# Values estimated by a neural network for real and hypothetical materials (not first-principles results)

ML-r²SCAN with HSE06 band edges predicts that Sn substituting for As in Al17In3Si4As6P14 in P1 (under the most favorable growth conditions for the defect) (remark: further charges may be stable) has a ΔHf (EF = E_VBM + Eg/2) of 1.28 eV.

an ML model of the study of a defect (r²SCAN, against HSE06's band edges) predicts that H in an interstitial position in α-Mg2C3 (remark: further charges may be stable) has a formation energy of the defect with the Fermi level at mid-gap, under growth conditions that favour it of 1.56 eV.

ML-r²SCAN with HSE06 band edges gives the Ba self-interstitial in BaSO4 in P21/c (under the most favorable growth conditions for the defect) (remark: further charges may be stable) a ΔHf (EF = E_VBM + Eg/2) of 4.92 eV.

ML-r²SCAN with HSE06 band edges predicts that Sb substituting for P in RuAsP in Pmn21 (under the most favorable growth conditions for the defect) (remark: further charges may be stable) has a ΔHf (EF = E_VBM + Eg/2) of 0.54 eV.

an ML model of the study of a defect (r²SCAN+rVV10, against HSE06's band edges) gives S substituting for C in C7NBrF4 in Pna21 (remark: further charges may be stable) a formation energy of the defect with the Fermi level at mid-gap, under growth conditions that favour it of 1.19 eV.

ML-r²SCAN with HSE06 band edges predicts that O on Sb's site in SbS(PS4) in P212121 (in the growth that favours it most) (remark: further charges may be stable) has a ΔHf (EF = E_VBM + Eg/2) of 1.80 eV.

an ML model of the study of a defect (r²SCAN, against HSE06's band edges) predicts that N substituting for O in HfZr2GeO8 in I-42m (remark: further charges may be stable) has a formation energy of the defect with the Fermi level at mid-gap, under growth conditions that favour it of 2.10 eV.

ML-r²SCAN with HSE06 band edges predicts that As substituting for S in wurtzite-kesterite Cu2ZnSiS4 (under the most favorable growth conditions for the defect) (remark: further charges may be stable) has a ΔHf (EF = E_VBM + Eg/2) of 0.66 eV.